non-crystalline AsSbSe (atomic ratio As:Sb:Se = 5:12:83); ML-r2SCAN+rVV10 (remark: a learned potential made the glass); mass density: 4.6 g/cc
non-crystalline B$_{17.4}$Si$_{13.7}$Na$_{10.4}$O$_{58.6}$; ML-r2SCAN+rVV10 (remark: a learned potential made the glass); mass density: 2.2 g/cc
amorphous Hf57Y24Mg10Al9 oxide; ML-r2SCAN+rVV10 (remark: a learned potential made the glass); mass density: 7.6 g/cc
non-crystalline GeSiTe (atomic ratio Ge:Si:Te = 45:27:28); ML-r2SCAN+rVV10 (remark: a learned potential made the glass); mass density: 4.7 g/cc
amorphous Zn51Se49 oxide; ML-r2SCAN+rVV10 (remark: a learned potential made the glass); mass density: 4.7 g/cc
non-crystalline GeTeSeS (atomic ratio Ge:Te:Se:S = 51:16:14:19); ML-r2SCAN+rVV10 (remark: a learned potential made the glass); mass density: 4.7 g/cc
a-TiNiB (atomic ratio Ti:Ni:B = 59:30:11); ML-r2SCAN meta-GGA (remark: a learned potential made the glass); mass density: 5.7 g/cc
non-crystalline InGaGeTe (atomic ratio In:Ga:Ge:Te = 4:4:36:56); ML-r2SCAN+rVV10 (remark: a learned potential made the glass); mass density: 5.5 g/cc
non-crystalline GeAsSe (atomic ratio Ge:As:Se = 14:43:43); ML-r2SCAN+rVV10 (remark: a learned potential made the glass); mass density: 4.5 g/cc
non-crystalline Si$_{17.5}$Al$_{15.7}$Y$_{3.3}$O$_{63.5}$; ML-r2SCAN+rVV10 (remark: a learned potential made the glass); mass density: 2.8 g/cc
non-crystalline Si$_{20.5}$Hf$_{6.8}$Nb$_{5.2}$O$_{67.5}$; ML-r2SCAN+rVV10 (remark: a learned potential made the glass); mass density: 3.8 g/cc
non-crystalline NbN (atomic ratio Nb:N = 76:24); ML-r2SCAN meta-GGA (remark: a learned potential made the glass); mass density: 7.9 g/cc
amorphous Si9Ge8Sb12Te71; ML-r2SCAN+rVV10 (remark: a learned potential made the glass); mass density: 5.3 g/cc
non-crystalline Sn$_{17.2}$In$_{15.1}$Ge$_{3.6}$O$_{64.2}$; ML-r2SCAN+rVV10 (remark: a learned potential made the glass); mass density: 6.5 g/cc
non-crystalline GeSbTe (atomic ratio Ge:Sb:Te = 15:58:27); ML-r2SCAN+rVV10 (remark: a learned potential made the glass); mass density: 6.0 g/cc
non-crystalline GeAsTeSe (atomic ratio Ge:As:Te:Se = 36:5:41:18); ML-r2SCAN+rVV10 (remark: a learned potential made the glass); mass density: 5.1 g/cc
non-crystalline AlSeS (atomic ratio Al:Se:S = 41:26:33); ML-r2SCAN+rVV10 (remark: a learned potential made the glass); mass density: 3.1 g/cc
a-FeZrGaB (atomic ratio Fe:Zr:Ga:B = 44:28:12:16); ML-r2SCAN meta-GGA (remark: a learned potential made the glass); mass density: 7.0 g/cc
a-FeSiB (atomic ratio Fe:Si:B = 78:12:10); ML-r2SCAN meta-GGA (remark: a learned potential made the glass); mass density: 7.1 g/cc
a-TiNiY (atomic ratio Ti:Ni:Y = 57:36:7); ML-r2SCAN meta-GGA (remark: a learned potential made the glass); mass density: 5.8 g/cc
non-crystalline Nb₂₆Ag₁₃Ge₅₅Si₆; ML-r2SCAN+rVV10 (remark: a learned potential made the glass); mass density: 7.2 g/cc
a-FeHfP (atomic ratio Fe:Hf:P = 63:15:22); ML-r2SCAN meta-GGA (remark: a learned potential made the glass); mass density: 8.7 g/cc
non-crystalline Ge$_{31.3}$Mg$_{3.1}$O$_{65.6}$; ML-r2SCAN+rVV10 (remark: a learned potential made the glass); mass density: 3.7 g/cc
non-crystalline GaAsSe (atomic ratio Ga:As:Se = 34:7:59); ML-r2SCAN+rVV10 (remark: a learned potential made the glass); mass density: 4.7 g/cc